Compound & Symmetry & Theory & Modulus of rigidity (G) [GPa] \\
\hline
triclinic Cs$_2$GeAs$_2$Se$_6$S & No. 2 & ML-r²SCAN+rVV10 & 6 \\
monoclinic double perovskite Sr$_2$HoNbO$_6$ & - & ML-r2SCAN meta-GGA & 80 \\
VNb2N3 & P4/nmm & ML-r2SCAN meta-GGA & 196 \\
trigonal calcium cadmium sulfide (Ca$_2$CdS$_3$) & No. 164 & ML-r²SCAN+rVV10 & 39 \\
monoclinic strontium yttrium platinum oxide (SrY$_2$PtO$_6$) & No. 14 & ML-r2SCAN meta-GGA & 55 \\
monoclinic Ag-Au-Zn-Al compound AgAu$_6$Zn$_2$Al & No. 4 & ML-r²SCAN+rVV10 & 26 \\
orthorhombic calcium silver silicide (Ca$_2$Ag$_2$Si$_3$) & No. 63 & ML-r2SCAN meta-GGA & 47 \\
MgNiRh2 & P4/mmm & ML-r2SCAN meta-GGA & 80 \\
monoclinic copper zirconium nitride (CuZr$_2$N$_3$) & No. 11 & ML-r2SCAN meta-GGA & 60 \\
monoclinic niobium iron ruthenium antimonide (Nb$_2$FeRuSb$_2$) & No. 6 & ML-r2SCAN meta-GGA & 79 \\
Rb7Ba2Mg8Sc7F48 & Cc & ML-r²SCAN+rVV10 & 31 \\
orthorhombic CdAlSbTe & No. 29 & ML-r2SCAN meta-GGA & 21 \\
hexagonal Ni-Ir compound Ni$_3$Ir & No. 185 & ML-r2SCAN meta-GGA & 99 \\
rhombohedral Tl$_2$SiF$_6$ & No. 166 & ML-r2SCAN meta-GGA & 8 \\
strontium yttrium manganese oxide Sr2YMn3O8 & P4/mmm, no. 123 & ML-r²SCAN+U & 82 \\
trigonal tantalum gold nitride (Ta$_2$Au$_2$N) & No. 164 & ML-r2SCAN meta-GGA & 64 \\